non-crystalline Fe–Ga–Te (15 at.% Fe, 14 at.% Ga and 71 at.% Te) by ML-r2SCAN+rVV10 (remark: a learned potential made the glass) -> mass per unit volume 5.5 g cm⁻³